Approximate values from a learned model for possibly hypothetical materials (not calculations).

Formula & Symmetry & System & Functional & Result \\
\hline
Os$_{13}$Co$_3$ & P4/mmm, #123 & - & ML-r2SCAN, quasi-harmonic to first order & r2SCAN-calculated average linear thermal expansivity at T = 300 K 6 ppm/K \\
V2(SO4)3 & P21/c & at 300 K & ML-r2SCAN+U & lattice thermal conductivity without isotope scattering 1.8 W/m-K \\
MnVF$_6$ & C2/m, #12 & - & ML-r2SCAN+U & m$_e$* 9 mₑ \\
Na$_2$SrCd$_2$ & I4/mmm, #139 & - & ML-r²SCAN & predicted energy gap 0.0 eV \\